Machine-learning estimates

crystal, symmetry, method, plasma energy [eV]
Mg2Zn11, Pm-3, ML-r2SCAN, 4.81
TiPd2Al, Cmcm, ML-r2SCAN, 3.37